Machine-learning estimates for possibly hypothetical materials

a-As39Ge7S51Se3
functional: ML-r2SCAN+D3
remark: a learned potential made the glass
formation energy: -0.09 eV/atom

monolayer PtS2 on Ru(10-10)
functional: ML-r2SCAN+rVV10 with HSE06 band edges
remark: this method failed a lab check
electron barrier: 1.60 eV

HfTi2Si2(103) slab (#139)
functional: ML-RPBE
adsorption energy of CO by RPBE: -2.13 eV

amorphous Pb41Al40Mg19 oxynitride with 44% N
functional: ML-r2SCAN+rVV10
remark: a learned potential made the glass
formation energy: -1.73 eV/atom

In0.4375Al0.375Ga0.1875As–AlAsSb (Sb fraction 0.75) heterointerface, (001) orientation, at the in-plane lattice constant of GaAs
functional: ML-HSE06+SOC
remark: this method failed a lab check
hole barrier from the first layer into the second: -0.59 eV

Y8Sc7GaO24(201) slab (#2)
functional: ML-DFT (r2SCAN)
ionization potential: 6.36 eV

monolayer HfSe2 on PtTe
functional: ML-r2SCAN+rVV10
unrelaxed work of separation: 0.29 J/m²

YAsSe (#139)
functional: ML-DFT (r2SCAN)
bulk modulus: 80 GPa

GdIn3S6 (#11)
functional: ML-DFT (r2SCAN)
mean electron mass: 0.32 electron masses

CaLa5In2C4(01-12) slab (#166)
functional: ML-DFT (r2SCAN)
work function: 2.62 eV

LaScO3/BaHf0.5Sn0.5O3 on Ba0.5Pb0.5Hf0.5Ti0.5O3(001)
functional: an ML model of a dielectric-dependent hybrid+SOC
remark: this method failed a lab check
electron barrier from the first layer into the second: 0.16 eV

LaScO3–La0.5Y0.5Sc0.5In0.5O3 heterointerface, (001) orientation, at the in-plane lattice constant of SrTiO3
functional: an ML model of a dielectric-dependent hybrid+SOC
remark: this method failed a lab check
hole barrier from the first layer into the second: 0.09 eV